Rough figures, taken from calculations and perturbed at random

We ran approximate HSE06 on a F interstitial beside B substituting for C in 4H-SiC (space group P63mc) and found that its energy gain upon B_C(-1) + F_i(-1) → B_C–F_i(-2) is -0.7 eV.

When Sn substituting for Si adjacent to In on the Si sublattice in c-Si is calculated with approximate HSE06, the energy released by the reaction In_Si(0) + Sn_Si(0) → In_Si–Sn_Si(0) is 0.01 eV.

When the F_O-N_O pair in polar orthorhombic HfO2 is calculated with approximate HSE06, the complex binding energy for total charge +4 is -0.09 eV.